Within ML-r2SCAN, the (100) surface of ZrIrBi [F-43m] (from the bulk band edges) is found to have an ionization potential (IP) of 4.22 eV. Ba and Ti on each other's sites in BaTiSe3 [Pnma] (charge: 0) was studied in ML-r2SCAN, where its formation energy of a pair of neighbouring anti-site defects equals 3.93 eV. Within ML-r2SCAN, ScRh3 on AlGaAs2(110) is found to have an interfacial energy per unit area (γ_int) of -0.09 J m⁻². double perovskite Nd2MgIrO6 was studied in ML-PBEsol+U, where its ε_∞ equals 6.68. Within ML-r2SCAN, melt-quenched amorphous 81.7HfO2-18.3Sc2O3 (mol%) (remark: a learned potential made the glass) is found to have a DC dielectric constant of 19.7. Al2Cd2SO9 [C2, #5] was studied in ML-r2SCAN, where its compression modulus equals 98 GPa. Within ML-HSE06, the (100) surface of Ga3AlAs4 [P-43m] (from the bulk band edges) is found to have an ionization potential (IP) of 5.14 eV. W3SiN6 [Cm, #8] was studied in ML-r²SCAN, from the Fermi surface, where its average unscreened plasma frequency equals 1.16 eV.